ZnGe2N6 (10-10) in P321 was studied in ML-RPBE, where its adsorption energy of atomic hydrogen at the GGA-RPBE level equals -0.42 eV.
La8Ga2Al (100) in C2/m was studied in ML-RPBE, where its adsorption energy of atomic nitrogen at the GGA-RPBE level equals -2.27 eV.